These calculated values have been blurred a little, so none is exact

approximate HSE06 predicts that the V_O defect in the first coordination shell of substitutional Ti on the Hf site in HfO2 [Pca21] has an association energy for Ti_Hf(-2) + v_O(-2) → Ti_Hf–v_O(-4) of 0.24 eV.